Q: What does ML-r2SCAN+rVV10 with HSE06 band edges give for a film of hexagonal Pd2Si (11-21) on cubic AgSbF6 (100) (remark: this method failed a lab check)?
A: The electron Schottky barrier is 0.82 eV.

Task: estimate the ML-HSE06 + SOC result for Ge0.9375Sn0.0625/Ge0.96875Sn0.03125 on Si0.9375Ge0.0625(110) (remark: this method failed a lab check).
Answer: VBO (first layer relative to the second layer) 0.08 eV

Task: estimate the ML-r2SCAN result for HfTi5Sn3 (P63/mcm, no. 193).
Answer: estimated band gap Eg 0.00 eV

Q: What does ML-r2SCAN give for a Vac_In[0] center in ZnInGaSn (P-4, no. 81) (at the In-rich extreme)?
A: The E_f is 0.63 eV.